Neither calculated nor measured, every value below is a machine-learned model's estimate of what the named method would find. Some random noise has been added.

Evaluating the segregation energy (dopant energy at the best interface site minus that inside the semiconductor) for substitutional Ga in the interfacial region of amorphous Zr0.7La0.3O1.85/Si(001) (remark: an idealized interface; a learned potential made the glass) with ML-estimated r2SCAN gives 0.4 eV.
The value we adopt for the ML-estimated r2SCAN best-site segregation energy (interface minus semiconductor interior) of the MoSi2/Ge(001) interface with Sb substituting for Ge (remark: an idealized interface) is -1.2 eV.
Note that the ML-estimated r2SCAN segregation energy for the Te-on-Ge substitution at the interface of Ge(111) with an overlayer of Ni2Si (remark: an idealized interface) is -2.0 eV.
[ML-estimated r2SCAN] The interfacial segregation energy for interstitial Zr at the interface of LaSn3 (relaxed from COD 5910073) on Si(110) (remark: an idealized interface) is -2.3 eV.
For Zn substituting for Si at the interface of Pt2Si (ThH2 type) on Si(111) (remark: an idealized interface), we find the ML-estimated r2SCAN solute segregation energy (energy with the dopant at its preferred interface site less that with it in the semiconductor) to be about -0.29 eV.
For the segregation energy (minimum dopant energy over interface sites minus its energy within the semiconductor) of Se occupying one Si site at the boundary between SiGe(110) and a film of ScRh (remark: an idealized interface), ML-estimated r2SCAN yields about -1.7 eV.
Method: ML-estimated r2SCAN; property: segregation energy per atom (most stable interface position minus a position inside the semiconductor); structure: the Be_Ge substitutional defect at the Ge(111) face beneath a layer of Lu3Si5 (remark: an idealized interface); value: -1.4 eV.
The ML-estimated r2SCAN prediction for the dopant segregation energy (positive if the dopant prefers the semiconductor interior to every interface site) of As occupying one Si site at the Ni2B (relaxed from COD 1511265)/Si(111) interface (remark: an idealized interface) is about -0.5 eV.
The ML-estimated r2SCAN value of the segregation energy (final minus initial energy as the dopant leaves the semiconductor interior for the best interface site) for the Be-on-Si substitution at the interface between Pd2B and Si(001) (remark: an idealized interface) is -2.6 eV.
The ML-estimated r2SCAN value of the minimum segregation energy (interface minus semiconductor interior, at the most favourable site) for the Cr interstitial at the interface of ScRh (relaxed from COD 2310892) on SiGe(110) (remark: an idealized interface) is -1.02 eV.
Entry for Ru at an interstitial site at the interface of ScSi (CrB type) on Si(111) (remark: an idealized interface): ML-estimated r2SCAN segregation energy (final minus initial energy as the dopant leaves the semiconductor interior for the best interface site) = -2.13 eV.
At the ML-estimated r2SCAN level, the segregation energy for an interface between Nb3Ga2 (relaxed from COD 1523839) and Si(110) containing substitutional N on the Si site (remark: an idealized interface) is -2.50 eV.
